Machine-learning estimates for materials that may not exist

ML-DFT (r2SCAN) run on TiCa₅P₄F₂ (Amm2) finished: predicted least direct gap slope with log volume = 0.7 eV
ML-DFT (r2SCAN) run on Ge6MnFe5 (Cmmm) finished: permittivity at 633 nm (ε2) = 24
ML-DFT (r2SCAN) run on La3Bi7SeS8 (Cmce) finished: lowest plasma frequency = 0.5 eV
ML-r²SCAN+rVV10 run on Zn₁₁NiAs₂₄ (C222) finished: size of the spin polarisation at Fermi level = 2 %